Surrogate-model predictions

Task: estimate the estimated r²SCAN+rVV10 result for tetragonal Nb4N5 (100) on trigonal MgI2 (0001) (remark: this method failed a lab check: work of separation).
Answer: work of separation (WoS) 0.5 J/m²

Task: estimate the estimated r²SCAN+rVV10 result for tetragonal V3B2 (100) on trigonal Ta2C (10-10).
Answer: work of separation (WoS) 5.8 J/m²

Task: estimate the estimated r²SCAN+rVV10 result for β′-TaRu (111) on orthorhombic Pt3Ge2 (100).
Answer: work of separation (WoS) 4.4 J/m²

Task: estimate the estimated r²SCAN+rVV10 result for Pnnm CrB4(001) on P-3m1 CaMg2Bi2(0001) (remark: this method failed a lab check: work of separation).
Answer: work of separation (WoS) 1.6 J/m²

Task: estimate the estimated r²SCAN+rVV10 result for a film of Zn (0001) on W5Si3-structured Mo5Si3 (101) (remark: this method has passed no lab check, and failed one on pairs that react).
Answer: interfacial cleavage energy 2.8 J/m²

Task: estimate the estimated r²SCAN+rVV10 result for P-6m2 WN(10-10) on Fd-3m MgAl2O4(100) (remark: this method failed a lab check: work of separation).
Answer: work of separation (WoS) 1.2 J/m²

Q: What does estimated r²SCAN+rVV10 give for hexagonal TaB2 (0001) on D0a TaNi3 (010)?
A: The work of separation (WoS) is 5.6 J/m².

Task: estimate the estimated r²SCAN+rVV10 result for P-43m Cu3TaS4(110) on I-42d CuAlS2(110).
Answer: work of separation (WoS) 0.8 J/m²

Task: estimate the estimated r²SCAN+rVV10 result for P-3m1 Ta2C(01-11) on P63/mmc Pr(0001).
Answer: work of separation (WoS) 2.7 J/m²

Q: What does estimated r²SCAN+rVV10 give for Im-3m Mo(110) on Pnma Ir2Si(100)?
A: The work of separation (WoS) is 5.3 J/m².

Task: estimate the estimated r²SCAN+rVV10 result for fcc Co (110) on cubic Lu2Ti2O7 (110) (remark: this method failed a lab check: work of separation).
Answer: work of separation (WoS) 1.4 J/m²

Task: estimate the estimated r²SCAN+rVV10 result for orthorhombic Ni2Ge (101) on hexagonal Ti (0001).
Answer: work of separation (WoS) 4.5 J/m²